Q: What does ML-r2SCAN+rVV10 give for paired B-on-Cu and Cu-on-B antisites in CuBTeSe in Cc (charge: 0)?
A: The energy to exchange two nearby atoms is 1.99 eV.

Task: estimate the ML-r2SCAN result for Y2Rh3Sn in R-3m.
Answer: bulk modulus 141 GPa

Q: What does ML-r2SCAN give for Ba0.57Ge0.25Sn0.18Ox glass (remark: a learned potential made the glass)?
A: The static dielectric constant is 13.4.

Q: What does ML-r2SCAN+rVV10 with HSE06 band edges give for orthorhombic scandium digermanide (021)/cubic cadmium selenide (110), lattice match 3 (remark: this method failed a lab check)?
A: The electron barrier is -0.17 eV.